Estimates for ideal, clean interfaces

formula	functional	remark	W_sep [J/m^2]
CuAu-I-type MnPt (101) on cubic SiC2N4 (111)	ML-r²SCAN+rVV10	this method failed a lab check: work of separation	1.17
Fm-3m Ag(111) on Pm-3m Sc3InN(110)	ML-r²SCAN+rVV10	-	1.89
Cmcm HfGe2(010) on Fm-3m NiSi2(110)	ML-r²SCAN+rVV10	-	2.7
Pm-3m TiIr3(111) on R-3c LaAlO3(10-11)	ML-r²SCAN+rVV10	this method failed a lab check: work of separation	1.56
cubic CsCl (110) on tetragonal La2O2Te (103)	ML-r²SCAN+rVV10	-	0.45
α-Co2Si (001) on hexagonal K3Bi (10-11)	ML-r²SCAN+rVV10	this method failed a lab check: work of separation	1.3
P63/mcm Ta5N6(0001) on R-3 MnTiO3(0001)	ML-r²SCAN+rVV10	this method failed a lab check: work of separation	3.49
cubic Rb2TeCl6 (111) on InSe (0001) (P6_3/mmc)	ML-r²SCAN+rVV10	-	0.21